Compound & Symmetry & Case & Method & Remark & Result \\
\hline
MnPS3(001)/Ge(100) heterointerface & - & - & ML-r2SCAN+rVV10 with HSE06 band edges & - & VBO (MnPS3 relative to Ge) -2.23 eV \\
RhSSi (001) & Pbca & - & ML-r2SCAN meta-GGA & - & ionization potential (IP) 5.64 eV \\
non-crystalline SiO2-Al2O3-GeO2-CaO (molar ratio 76.1:8.7:8.7:6.5) & - & - & ML-r2SCAN with HSE06's shift & a learned potential made the glass; this method failed a lab check & estimated optical band gap (Tauc) 6.15 eV \\
CeS2 & P-3m1 & (10-10) surface & ML-r2SCAN+rVV10 & - & ionization potential (IP) 6.36 eV \\
CuO3Ta & R3 & - & ML-r2SCAN meta-GGA & - & CBM effective mass 1.38 m0 \\
β-(AlxIn1−x)2O3 (x = 0.75)–β-Ga2O3 heterointerface grown on β-Al0.75In0.5Ga0.75O3(001) & - & - & an ML model of a dielectric-dependent hybrid with spin–orbit coupling & this method failed a lab check & VBO (β-Al1.5In0.5O3 relative to β-Ga2O3) -0.34 eV \\
non-crystalline HfO2-SiO2-MgO (molar ratio 58:33:9) & - & - & ML-r2SCAN+rVV10 & a learned potential made the glass & Young's modulus (Y) 115 GPa \\
AgCl4Na3 & Pmn21 & - & ML-r2SCAN meta-GGA & - & effective mass of a hole (m*h) 4.6 m0 \\
InP–InxAl1−xAs (x = 0.625) heterointerface grown on AlAs(001) & - & - & ML-HSE06 with spin–orbit coupling & this method failed a lab check & CBO (In0.625Al0.375As relative to InP) 0.10 eV \\
a-SiO2/a-HfO2 interface with Cs–Sr oxide interlayer (cation ratio 50:50) & - & - & ML-r2SCAN meta-GGA & a learned potential made the glass; this method failed a lab check; the HfO2 is largely crystalline & change in threshold voltage -1.793 V \\
Tc solute in W at 750 K & - & - & ML-r2SCAN meta-GGA & - & grain boundary segregation free energy -0.60 eV \\
B6H10Se & C2/c & - & ML-r2SCAN+rVV10 & - & CBM effective mass 1.99 m0 \\